ML estimates:

Calculations on NbNi₃ in contact with N-terminated diamond(100) with ML-r²SCAN with HSE06 band edges (remark: this method failed a lab check) yield an n-type SBH of 3.38 eV.

With ML-r²SCAN with HSE06 band edges, we obtain for ErAs in contact with AlGaSb₂(110) (remark: this method failed a lab check; 4f levels left out) an n-type SBH of 0.55 eV.

Calculations on W2B on 6H-SiC(0001) with ML-r²SCAN with HSE06 band edges (remark: this method failed a lab check) yield an n-type SBH of 0.95 eV.

Calculations on V3Pt on Si(001), with segregated B with ML-r²SCAN with HSE06 band edges (remark: this method failed a lab check) yield an n-type SBH of 0.52 eV.

Calculations on LaIr2 on β-Ga2O3(001) with ML-r²SCAN with HSE06 band edges (remark: this method failed a lab check) yield an n-type SBH of 0.21 eV.

Calculations on Zr2Si on ZnO(000-1) with ML-r²SCAN with HSE06 band edges (remark: this method failed a lab check) yield an n-type SBH of 0.13 eV.

With ML-r²SCAN with HSE06 band edges, we obtain for RhTe on AlN(10-10) (remark: this method failed a lab check) an n-type SBH of 3.13 eV.

With ML-r²SCAN with HSE06 band edges, we obtain for Au5Sn on AlN(000-1) (remark: this method failed a lab check) an n-type SBH of 3.39 eV.

With ML-r²SCAN with HSE06 band edges, we obtain for Ru in contact with H-terminated diamond(100) (remark: this method failed a lab check) an n-type SBH of 4.83 eV.

With ML-r²SCAN with HSE06 band edges, we obtain for Ni₂In in contact with 3C-SiC(110) (remark: this method failed a lab check) an n-type SBH of 0.67 eV.

With ML-r²SCAN with HSE06 band edges, we obtain for Ti₃Pt₅ in contact with Ge(110) (remark: this method failed a lab check) an n-type SBH of 0.56 eV.

Calculations on ScIn₃ in contact with BP(001) with ML-r²SCAN with HSE06 band edges (remark: this method failed a lab check) yield an n-type SBH of 0.78 eV.

With ML-r²SCAN with HSE06 band edges, we obtain for ZrRu in contact with β-Ga₂O₃(010) (remark: this method failed a lab check) an n-type SBH of 0.09 eV.

With ML-r²SCAN with HSE06 band edges, we obtain for ScRe₂ in contact with diamond(100) (remark: this method failed a lab check) an n-type SBH of 3.92 eV.

With ML-r²SCAN with HSE06 band edges, we obtain for Nb₃Ir in contact with AlGaN₂(10-10) (remark: this method failed a lab check) an n-type SBH of 1.73 eV.

With ML-r²SCAN with HSE06 band edges, we obtain for Pd5B2 on AlP(001) (remark: this method failed a lab check) an n-type SBH of 0.83 eV.

With ML-r²SCAN with HSE06 band edges, we obtain for TaPd₃ in contact with N-terminated diamond(100) (remark: this method failed a lab check) an n-type SBH of 3.34 eV.

With ML-r²SCAN with HSE06 band edges, we obtain for ZrNi in contact with InAlP₂(001) (remark: this method failed a lab check) an n-type SBH of 0.94 eV.

With ML-r²SCAN with HSE06 band edges, we obtain for Hf₂Ni in contact with InAs(100) (remark: this method failed a lab check) an n-type SBH of -0.42 eV.

Calculations on ZrRuSi in contact with c-BN(001) with ML-r²SCAN with HSE06 band edges (remark: this method failed a lab check) yield an n-type SBH of 3.31 eV.

With ML-r²SCAN with HSE06 band edges, we obtain for Rh₂Sn in contact with AlAs(110) (remark: this method failed a lab check) an n-type SBH of 0.89 eV.

Calculations on TiIr3 on AlN(10-10) with ML-r²SCAN with HSE06 band edges (remark: this method failed a lab check) yield an n-type SBH of 3.03 eV.

Calculations on RhSn on ZnSe(001) with ML-r²SCAN with HSE06 band edges (remark: this method failed a lab check) yield an n-type SBH of 1.18 eV.

Calculations on ZrIr₂ in contact with β-Ga₂O₃(100) with ML-r²SCAN with HSE06 band edges (remark: this method failed a lab check) yield an n-type SBH of 0.28 eV.